Note: every value here is a machine-learned estimate of the named method's result; none was calculated or measured. Some random noise has been added.

Note on the Ti_Ge substitutional defect next to one F atom in an interstitial position in Ge: neutral complex binding energy with ML-estimated HSE06 is 2.1 eV.
For the Ba(110)/β-NaFeO2-type MgSiN2(100) boundary decorated with F at 7.3 atoms per nm² (remark: not checked against measurements), the relaxed film-substrate work of separation expected from ML-estimated r2SCAN is about 1.36 J/m2.
The relaxed work of separation (impurity left on the energetically preferred surface) for X1 oxyorthosilicate-type La2SiO5(100) covered first with B at 9.5 atoms per nm² and then with Sb(0001) (remark: not checked against measurements), according to ML-estimated r2SCAN, is about 0.61 J/m2.
Next is a complex of the B monovacancy and interstitial Mo at nearest-neighbour separation in BN (P63/mmc), where ML-estimated HSE06 puts the pair dissociation energy (energy needed to split the neutral pair into isolated neutral defects) at 8.40 eV.
